Estimated by a model fitted to DFT

{"formula": "3C-SiC", "sg": "F-43m", "case": "complex of a Sn_C substitution and a carbon vacancy", "xc": "estimated HSE06", "binding energy for Sn_C(0) + v_C(0) → Sn_C–v_C(0) [eV]": 2.36}